Estimates for ideal, clean interfaces

We ran ML-estimated r2SCAN+rVV10 on Fm-3m Al(110) on Pm-3m Ti3AlN(100) and found that its work of interfacial separation is 2.22 J m⁻².
When Pm-3m AuZn(110) on C2/m Nb2Se(100) is calculated with ML-estimated r2SCAN+rVV10, the work of interfacial separation is 1.9 J m⁻².
We ran ML-estimated r2SCAN+rVV10 on body-centered cubic niobium(100) on a hexagonal close-packed lutetium(10-11) substrate and found that its work of interfacial separation is 3.55 J m⁻².
When orthorhombic Ge2ON2(010) on a rhombohedral Ba3Nb2O8(0001) substrate is calculated with ML-estimated r2SCAN+rVV10, the work of interfacial separation is 1.33 J m⁻².
We ran ML-estimated r2SCAN+rVV10 on Pm-3m SmRh(111) on R-3m PdCoO2(0001) and found that its work of interfacial separation is 4.62 J m⁻².
We ran ML-estimated r2SCAN+rVV10 on rhombohedral diyttrium carbide (0001) on a tetragonal titanium aluminide (001) substrate and found that its work of interfacial separation is 2.72 J m⁻².
When Pbcn W2C(101) on I41/amd TbPO4(100) is calculated with ML-estimated r2SCAN+rVV10 (remark: this method failed a lab check: work of separation), the work of interfacial separation is 1.7 J m⁻².
We ran ML-estimated r2SCAN+rVV10 on P63mc AlN(0001)B on Fm-3m KCl(100) and found that its work of interfacial separation is 0.77 J m⁻².
When Cu3Au-type NbIr3(110) on a cubic nickel monoaluminide (110) substrate is calculated with ML-estimated r2SCAN+rVV10, the work of interfacial separation is 4.99 J m⁻².
When Im-3m Li(110) on P63/mmc BaAgP(0001) is calculated with ML-estimated r2SCAN+rVV10 (remark: this method failed a lab check: work of separation), the work of interfacial separation is 0.76 J m⁻².
When hexagonal YCu5(11-21) on a cubic LuMg(111) substrate is calculated with ML-estimated r2SCAN+rVV10, the work of interfacial separation is 2.8 J m⁻².
When I4/mmm VNi3(101) on Pbcn V2C(010) is calculated with ML-estimated r2SCAN+rVV10, the work of interfacial separation is 5.74 J m⁻².